Estimates for ideal, clean interfaces

[estimated r2SCAN+rVV10] monoclinic In2Ge2O7(010) on cubic C(111): work of interfacial separation = 1.1 J/m²
[estimated r2SCAN+rVV10] β-Co(100) on tetragonal KAgO(101) (remark: this method failed a lab check: work of separation): work of interfacial separation = 1.1 J/m²
[estimated r2SCAN+rVV10] tetragonal Hf5Te4(110) on cubic GaN(110) (remark: this method failed a lab check: work of separation): work of interfacial separation = 1.1 J/m²
[estimated r2SCAN+rVV10] I4/m Nb5Te4(110) on P63/mmc Co(10-11): work of interfacial separation = 1.9 J/m²
[estimated r2SCAN+rVV10] orthorhombic ZrPtGe(001) on hexagonal TaSi2(10-11): work of interfacial separation = 3.4 J/m²
[estimated r2SCAN+rVV10] orthorhombic Cu3Ge(001) on hexagonal Ti2GaC(0001): work of interfacial separation = 4.1 J/m²
[estimated r2SCAN+rVV10] hexagonal InN(10-10) on B1 HoN(100): work of interfacial separation = 1.5 J/m²
[estimated r2SCAN+rVV10] tetragonal Ta2Ni(101) on cubic LaSn3(100): work of interfacial separation = 3.2 J/m²
[estimated r2SCAN+rVV10] fcc Cu(100) on orthorhombic AlInN2(100) [wurtzite (11-20)] (remark: this method failed a lab check: work of separation): work of interfacial separation = 2 J/m²
[estimated r2SCAN+rVV10] antifluorite Ir2P(100) on hexagonal Zr5Si3(10-10): work of interfacial separation = 6 J/m²
[estimated r2SCAN+rVV10] body-centered cubic Li(110) on orthorhombic Y3Ge5(001): work of interfacial separation = 1.9 J/m²
[estimated r2SCAN+rVV10] LiYF4(101)–Co(0001) interface (remark: this method failed a lab check: a work of adhesion's change between two substrates): work of separation (WoS) = 0.5 J/m²
[estimated r2SCAN+rVV10] Tl(0001) on Al2O3(100) (β-gallia structure) (remark: this method failed a lab check: a work of adhesion's change between two substrates): work of separation (WoS) = 0.5 J/m²
[estimated r2SCAN+rVV10] orthorhombic Ba2ZnBi2(010) on tetragonal K2PtCl4(001): work of interfacial separation = 0.3 J/m²
[estimated r2SCAN+rVV10] orthorhombic FeAl3Si2(001) on tetragonal SrNb4O6(001): work of interfacial separation = 2 J/m²
[estimated r2SCAN+rVV10] orthorhombic TlAgTe(001) on rhombohedral Sb2Te3(0001): work of interfacial separation = 0.3 J/m²
[estimated r2SCAN+rVV10] Ni(001) on KCl(001) (rock salt structure) (remark: this method failed a lab check: a work of adhesion's change between two substrates): work of separation (WoS) = 0.5 J/m²
[estimated r2SCAN+rVV10] cubic CsF(100) on orthorhombic SiSe2(010): work of interfacial separation = 0.2 J/m²
[estimated r2SCAN+rVV10] orthorhombic SrSi6N8(100) on trigonal SrMg2Bi2(10-11): work of interfacial separation = 1.3 J/m²
[estimated r2SCAN+rVV10] K(110) on Pt-ended PtCoO2(0001) (delafossite structure) (remark: this method has passed no lab check, and failed one on pairs that react): work of separation (WoS) = 1.8 J/m²
[estimated r2SCAN+rVV10] P21/m Ir4Si5(10-1) on Fm-3m ZrN(100): work of interfacial separation = 2.3 J/m²
[estimated r2SCAN+rVV10] P-6m2 MoC(10-10) on P42/nmc ZrO2(100) (remark: this method failed a lab check: work of separation): work of interfacial separation = 1.4 J/m²
[estimated r2SCAN+rVV10] tetragonal Sn(110) on orthorhombic Ca2Sn(001) (remark: this method failed a lab check: work of separation): work of interfacial separation = 1.4 J/m²
[estimated r2SCAN+rVV10] rhombohedral BiI3(01-12) on cubic GaP(110): work of interfacial separation = 0.3 J/m²